A fitted model's guesses for real and hypothetical materials (not calculations):

With ML-r2SCAN with hybrid band edges, we obtain for an a-Be0.6Hf0.4O1.4 gate dielectric on 4H-SiC (remark: a learned potential made the glass; this method failed a lab check) a CBO (Be0.6Hf0.4O1.4 relative to 4H-SiC) of 1.33 eV.
Calculations on CaLa4Au5 (space group P4/mmm) with ML-r²SCAN yield an incompressibility of 69 GPa.
With ML-r2SCAN+rVV10, we obtain for Pnma ZrGe(001) with an I-42m Zr3GeO8(101) overlayer, lattice match 2 (remark: this method failed a lab check) a separation work of 2.02 J m-2.
With ML-r²SCAN, we obtain for Na4(H3NbO4)(HSO4)2(SO4) (space group P-1, #2) a formation enthalpy of -1.77 eV atom⁻¹.
Calculations on the MoAl2Ge(101) surface (space group I4/mmm, #139) with ML-r²SCAN yield a γ_surf of 1.56 J m-2.
With ML-r²SCAN, we obtain for BaZnBe2(BO3)2F2 (space group P-3, #147) a static dielectric constant of 9.2.
With an ML model of the study of adsorption in HSE06+D4 (starting from r2SCAN+rVV10's structures), we obtain for the (10-10) surface of MgZnTeS (space group P-6m2) a HSE06-D4 adsorption energy of CO of -0.50 eV.
With ML-r²SCAN, we obtain for a W3Bi/a-SiO2 gate stack (remark: a learned potential made the glass; this method failed a lab check) an effective workfunction Φ_eff of 4.10 eV.
Calculations on Ni5Ta3O12 (space group R-3, #148) with ML-r²SCAN yield a formation enthalpy of -2.08 eV atom⁻¹.
With ML-r2SCAN+rVV10, we obtain for Cs2ReBr6 (space group Fm-3m, #225) (300 K) a κ_lat without phonon-isotope scattering of 0.60 W/(m·K).
Calculations on BSnO2Cl (space group Cm) with ML-r2SCAN+rVV10 yield a formation enthalpy of -1.93 eV atom⁻¹.
With ML-r²SCAN, we obtain for Sr2Ca2Ga2PdAu (space group Amm2, #38) a free-carrier plasma frequency of 3.33 eV.
With ML-HSE, we obtain for K3NpO4 (space group P2/c, #13) an electronic dielectric constant of 3.06.
With ML-r²SCAN, we obtain for Li2MgSnTe4 (space group C2, #5) an optical dielectric constant calculated with r2SCAN of 6.12.
Calculations on InGaP2(110) contacted by ZrNi with ML-r²SCAN yield an energy per unit interface area of -0.60 J m-2.
With ML-r2SCAN+rVV10, we obtain for SrEu2Zn (space group P4/mmm) a formation enthalpy of -0.11 eV atom⁻¹.
With an ML model of a learned potential, we obtain for (Al2O3)0.329(SiO2)0.571(Sc2O3)0.1 glass a density of 2.68 g/cc.
With ML-r2SCAN+rVV10, we obtain for PCl (space group Pnma, #62) an effective mass of holes of 1.35 m_e.
Calculations on Pd5Te6 (space group P-31m, #162) with ML-GGA-PBEsol yield a shear elastic modulus of 24.8 GPa.
Calculations on K2TcF6 (space group P-3m1, #164) with ML-r2SCAN and HSE06 yield a static dielectric constant of 6.7.
Calculations on a Ti atom occupying a Nb lattice site in foordite (SnNb2O6) (under the most favorable growth conditions for the defect) with ML-r2SCAN with HSE06 band edges (remark: further charges may be stable) yield a formation energy with the Fermi level at midgap of -0.04 eV.
Calculations on an amorphous SiO2/HfO2 stack with an oxide layer whose cations are 50% radium and 50% beryllium with ML-r²SCAN (remark: a learned potential made the glass; this method failed a lab check; the HfO2 is largely crystalline) yield a threshold voltage shift of -0.689 V.
With ML-r2SCAN+rVV10, we obtain for the Cu3Se2O6Cl2 bilayer (remark: this method failed a lab check) an interfacial work of separation of 0.270 J m-2.
With ML-r2SCAN+rVV10, we obtain for Ga29Te67Se4 glass (at.%) (remark: a learned potential made the glass) a density of 5.39 g/cc.
Calculations on Ti9PbSi2N6 (space group P-3m1, #164) with ML-r²SCAN yield a predicted E_gap of 0.00 eV.
With ML-r²SCAN, we obtain for Cs2Li2Ag2In5GaTe12 (space group C2/c, #15) a formation enthalpy of -0.68 eV atom⁻¹.
With ML-r²SCAN, we obtain for the Ca2ZrIn3Po2(001) surface (space group Pmc21, #26) a γ_surf of 0.41 J m-2.
With ML-r²SCAN, we obtain for InAsO4 (space group P21) (remark: without LO-TO splitting) a top zone-centre optical mode of 919 cm-1.
With ML-r²SCAN, we obtain for the cubic CdIn2S4(110) surface an ionisation energy of 5.91 eV.
Calculations on AgZnAsS3 (space group Cc) (at 300 K) with ML-r²SCAN yield a κ_lat without phonon-isotope scattering of 0.82 W/(m·K).
Calculations on the Fe(110)/Y2O3(110) (bixbyite structure) interface with ML-r2SCAN+rVV10 (remark: this method failed a lab check) yield an ideal work of separation (W_sep) of 1.54 J m-2.
With ML-r2SCAN+rVV10, we obtain for Ge57Sb22Se21 glass (at.%) (remark: a learned potential made the glass) a Young modulus of 47.5 GPa.